At the ML-r2SCAN+rVV10 level, tetragonal CuGaS₂(101) covered by cubic BeSe(110) (remark: this method failed a lab check) shows a work of interfacial separation of 0.54 J/m^2.
At the ML-r2SCAN+rVV10 level, cubic KZnF₃(110) covered by tetragonal Mo₂B(211) (remark: this method failed a lab check) shows a work of interfacial separation of 1.18 J/m^2.
At the ML-r2SCAN+rVV10 level, tetragonal InGaAs₂(001) [zincblende (100)] covered by trigonal SnS₂(0001), coincidence cell 2 (remark: this method failed a lab check) shows a work of interfacial separation of 0.34 J/m^2.
According to ML-r2SCAN+rVV10, cubic Pd₃Sn(100) covered by D8m V₅Si₃(101) (remark: this method failed a lab check) has a work of interfacial separation of 4.31 J/m^2.